Estimated by a model fitted to DFT

Compound & System & Method & Association energy for Zr_{Hf}⁰ + Feᵢ³⁺ ⇌ (Zr_{Hf}-Feᵢ)³⁺ (> 0 is attractive) [eV] \\
\hline
monoclinic HfO₂ & Feᵢ–Zr_{Hf} complex & ML-predicted HSE06 & 0.04 \\